Approximate values from a learned model for possibly hypothetical materials (not first-principles results).

formula	symmetry	system	functional	remark	result
strontium molybdate	#14	Na_i, growth conditions giving the lowest defect formation energy	ML-r2SCAN with HSE06 band edges	further charges may be stable	formation energy with Fermi level in mid gap -0.18 eV
HgSi2O5	#14	-	ML-DFT-r2SCAN	-	mean lattice thermal conductivity with one isotope of each element at 300 K by the Boltzmann equation in r2SCAN 1.89 W/(m K)
Cu3Ca9O2	#164	neutral V_Ca, Ca-rich conditions	ML-DFT-r2SCAN	-	formation energy 0.94 eV
TlCdZr12C6Te4	#38	-	ML-DFT-r2SCAN	-	estimated band gap 0.00 eV
TiHf5Y3NaN9	#194	-	ML-DFT-r2SCAN	-	bulk modulus 196 GPa
Mg3Sr2O5	#65	-	ML-DFT-r2SCAN	-	mean linear thermal expansion at 300 K 12.6 ppm/K
TlNd2LaLi2O6	#227	-	ML-DFT-HSE06	-	electronic permittivity 4.32
Pca21 PtGeSe(010) with an I41/amd Mo2N(001) overlayer	-	-	ML-r2SCAN+rVV10 with HSE06 band edges	this method failed a lab check	electron barrier 0.25 eV
RbKAg3	I4/mmm	-	ML-DFT-HSE06	-	estimated band gap 0.00 eV
P-3m1 PtSe2(0001) on top of P41212 TeO2(101)	-	-	ML-r2SCAN+rVV10	this method failed a lab check	work of separation 0.28 J/m²
AgGeAsSe	Cm	-	ML-r2SCAN+rVV10	-	plasma frequency 0.76 eV
LiNaKP7	#2	-	ML-DFT-HSE06	without LO-TO splitting	highest zone-center phonon frequency 504 cm⁻¹
monolayer GaS contacted by TaN(100)	-	-	ML-r2SCAN+rVV10 with HSE06 band edges	this method failed a lab check	electron barrier 0.68 eV
monolayer GeS on Ag(100)	-	-	ML-r2SCAN+rVV10	-	unrelaxed work of separation 0.82 J/m²
Pd(111) on LiGaO2(100) (β-NaFeO2 structure)	-	-	ML-r2SCAN+rVV10 with HSE06 band edges	-	electron barrier 2.28 eV
amorphous SiO2/HfO2 interface modified by an oxide layer of 75 at.% Sn and 25 at.% Pb on a cation basis	-	-	ML-DFT-r2SCAN	a learned potential made the glass; this method failed a lab check; the HfO2 is largely crystalline	threshold shift -0.276 V